Learned estimates of DFT results for possibly hypothetical materials.

Calculations on K<sub>4</sub>PbPu<sub>3</sub>O<sub>12</sub> [R3m] with ML-r²SCAN+U+rVV10 yield a m<sub>e</sub>* of 4.1 m_0.

Calculations on Sr<sub>2</sub>Ge<sub>2</sub>Se<sub>5</sub> [P-62m] with ML-r²SCAN+rVV10 yield a m<sub>e</sub>* of 0.40 m_0.

With ML-r²SCAN+U, we obtain for LiTaMo2O6 [R3] a m<sub>e</sub>* of 4.9 m_0.

Calculations on CsK<sub>2</sub>RbHgSb<sub>2</sub> [Cm] with ML-r²SCAN+rVV10 yield a m<sub>e</sub>* of 0.32 m_0.

Calculations on H<sub>28</sub>C<sub>20</sub>SeN<sub>2</sub>O<sub>7</sub> [P2] with ML-r²SCAN+rVV10 yield a m<sub>e</sub>* of 10.2 m_0.

With ML-r²SCAN, we obtain for Mg<sub>4</sub>Sc<sub>2</sub>SiN<sub>6</sub> [P2] a m<sub>e</sub>* of 0.71 m_0.

Calculations on Na<sub>2</sub>Co<sub>2</sub>ThSe<sub>4</sub> [C2/m] with ML-r²SCAN yield a m<sub>e</sub>* of 2.48 m_0.

Calculations on AgSe<sub>6</sub>Cl<sub>2</sub> [P-1] with ML-r²SCAN+rVV10 yield a m<sub>e</sub>* of 3.3 m_0.

With ML-r²SCAN+rVV10, we obtain for Tl<sub>6</sub>Si<sub>2</sub>B<sub>2</sub>P<sub>2</sub>S<sub>7</sub> [P2<sub>1</sub>/c] a m<sub>e</sub>* of 0.69 m_0.

Calculations on Na<sub>2</sub>Ge<sub>3</sub>Se<sub>15</sub> [P-62c] with ML-r²SCAN+rVV10 yield a m<sub>e</sub>* of 0.76 m_0.

Calculations on ZnCaP<sub>14</sub> [Pnma] with ML-r²SCAN yield a m<sub>e</sub>* of 1.04 m_0.

Calculations on Rb<sub>2</sub>SrAl<sub>6</sub>S<sub>2</sub>O<sub>17</sub> [P4/mmm] with ML-r²SCAN yield a m<sub>e</sub>* of 0.55 m_0.

Calculations on CuMnO<sub>3</sub> [R-3] with ML-r²SCAN+rVV10 yield a m<sub>e</sub>* of 2.40 m_0.

Calculations on SrYCuTeSe<sub>2</sub> [Cmcm] with ML-r²SCAN+rVV10 yield a m<sub>e</sub>* of 0.67 m_0.

With ML-r²SCAN+rVV10, we obtain for S14H18Cl2N2 [C2] a m<sub>e</sub>* of 3.0 m_0.

With ML-r²SCAN, we obtain for CuTi<sub>2</sub>SbO<sub>6</sub> [P-3] a m<sub>e</sub>* of 2.32 m_0.

With ML-r²SCAN, we obtain for RbPF<sub>4</sub> [P2<sub>1</sub>] a m<sub>e</sub>* of 2.42 m_0.

With ML-r²SCAN, we obtain for Na2HfSO6 [R-3] a m<sub>e</sub>* of 0.79 m_0.

With ML-r²SCAN+U+rVV10, we obtain for MoF<sub>5</sub> [C2/c] a m<sub>e</sub>* of 13.8 m_0.

Calculations on Ag2AlPS4 [P1] with ML-r²SCAN yield a m<sub>e</sub>* of 0.84 m_0.

Calculations on BaAgScS<sub>3</sub> [Pnma] with ML-r²SCAN yield a m<sub>e</sub>* of 1.02 m_0.

With ML-r²SCAN+U, we obtain for KMg<sub>6</sub>IO<sub>6</sub> [R-3m] a m<sub>e</sub>* of 0.39 m_0.

With ML-r²SCAN+rVV10, we obtain for C<sub>8</sub>H<sub>6</sub>Cu<sub>2</sub>I<sub>2</sub>N<sub>2</sub> [P2<sub>1</sub>/c] a m<sub>e</sub>* of 5.2 m_0.

Calculations on Ra2NpN3 [Cmme] with ML-r²SCAN yield a m<sub>e</sub>* of 1.12 m_0.

With ML-r²SCAN+rVV10, we obtain for Fr<sub>3</sub>AlSb<sub>2</sub> [Ibam] a m<sub>e</sub>* of 0.184 m_0.

Calculations on CaLa2ZrO6 [I-43m] with ML-r²SCAN yield a m<sub>e</sub>* of 1.42 m_0.

Calculations on Rb<sub>3</sub>Li<sub>2</sub>I<sub>3</sub>Br<sub>2</sub> [I4/mmm] with ML-r²SCAN+rVV10 yield a m<sub>e</sub>* of 0.37 m_0.

With ML-r²SCAN, we obtain for RbCu2H3Te2O10 [P-1] a m<sub>e</sub>* of 8.2 m_0.

With ML-r²SCAN+rVV10, we obtain for Bi<sub>2</sub>As<sub>15</sub>H<sub>18</sub>S<sub>15</sub>Br<sub>8</sub> [P-1] a m<sub>e</sub>* of 2.60 m_0.

Calculations on SrAl2O4 [Pnma] with ML-r²SCAN yield a m<sub>e</sub>* of 0.59 m_0.

Calculations on YCuSeS [P3m1] with ML-r²SCAN yield a m<sub>e</sub>* of 0.86 m_0.

Calculations on Au<sub>2</sub>MgO<sub>4</sub> [Fd-3m] with ML-r²SCAN yield a m<sub>e</sub>* of 0.93 m_0.